ML-HSE06 + spin-orbit coupling gives the GaN/In0.125Al0.75Ga0.125N heterojunction, coherently strained to (0001)-oriented Al0.5625Ga0.4375N (remark: this method failed a lab check) a hole barrier from the first layer into the second of 0.4 eV.
ML-HSE06 + spin-orbit coupling predicts that the GaAsP (P fraction 0.125)/MgSSe (Se fraction 0.1875) heterojunction, coherently strained to (001)-oriented GaAs (remark: this method failed a lab check) has a hole barrier from the first layer into the second of 2.3 eV.
ML-HSE06 + spin-orbit coupling gives the InGaAs (In fraction 0.125)/AlAs heterojunction, coherently strained to (001)-oriented GaAs0.9375Sb0.0625 (remark: this method failed a lab check) a hole barrier from the first layer into the second of 0.6 eV.
ML-HSE06 + spin-orbit coupling gives the Al0.0625Ga0.9375As0.4375P0.5625/CdTe heterojunction, coherently strained to (110)-oriented Ge (remark: this method failed a lab check) a hole barrier from the first layer into the second of -0.8 eV.
ML-HSE06 + spin-orbit coupling predicts that the In0.125Ga0.875As0.125Sb0.875/In0.6875Al0.125Ga0.1875As heterojunction, coherently strained to (001)-oriented GaSb (remark: this method failed a lab check) has a hole barrier from the first layer into the second of 0.5 eV.
ML-HSE06 + spin-orbit coupling gives Ge/In0.0625Al0.9375As0.75P0.25 on GaAs(001) (remark: this method failed a lab check) a hole barrier from the first layer into the second of 1.3 eV.
ML-HSE06 + spin-orbit coupling gives the GaAs/Al0.875Ga0.125As0.8125P0.1875 heterojunction, coherently strained to (001)-oriented GaAs (remark: this method failed a lab check) a hole barrier from the first layer into the second of 0.6 eV.
ML-HSE06 + spin-orbit coupling gives the In0.8125Al0.1875As0.875P0.125/GaAs heterojunction, coherently strained to (110)-oriented GaSb (remark: this method failed a lab check) a hole barrier from the first layer into the second of -0.4 eV.
ML-HSE06 + spin-orbit coupling predicts that the In0.1875Al0.125Ga0.6875As/GaAs heterojunction, coherently strained to (001)-oriented InP (remark: this method failed a lab check) has a hole barrier from the first layer into the second of -0.1 eV.
ML-HSE06 + spin-orbit coupling gives the HgCdS (Hg fraction 0.3125)/InAlP (In fraction 0.8125) heterojunction, coherently strained to (001)-oriented InP (remark: this method failed a lab check) a hole barrier from the first layer into the second of -0.5 eV.
ML-HSE06 + spin-orbit coupling gives the In0.375Al0.3125Ga0.3125Sb/In0.0625Al0.4375Ga0.5Sb heterojunction, coherently strained to (001)-oriented In0.25Al0.75Sb (remark: this method failed a lab check) a hole barrier from the first layer into the second of 0.0 eV.
ML-HSE06 + spin-orbit coupling predicts that the ZnSeTe (Te fraction 0.3125)/InAlP (In fraction 0.25) heterojunction, coherently strained to (001)-oriented GaAs (remark: this method failed a lab check) has a hole barrier from the first layer into the second of 0.5 eV.
ML-HSE06 + spin-orbit coupling predicts that Hg0.4375Cd0.5625Te/AlSb on CdSe0.375Te0.625(110) (remark: this method failed a lab check) has a hole barrier from the first layer into the second of -0.1 eV.
ML-HSE06 + spin-orbit coupling predicts that In0.125Ga0.875As/In0.25Al0.5625Ga0.1875As on In0.125Ga0.875As(001) (remark: this method failed a lab check) has a hole barrier from the first layer into the second of 0.3 eV.
ML-HSE06 + spin-orbit coupling predicts that the AlAsP (P fraction 0.1875)/Si0.46875Ge0.40625Sn0.125 heterojunction, coherently strained to (001)-oriented Si0.875Ge0.125 (remark: this method failed a lab check) has a hole barrier from the first layer into the second of -1.1 eV.
ML-HSE06 + spin-orbit coupling gives In0.8125Ga0.1875As0.4375P0.5625/AlAs0.25Sb0.75 on InP(001) (remark: this method failed a lab check) a hole barrier from the first layer into the second of -0.5 eV.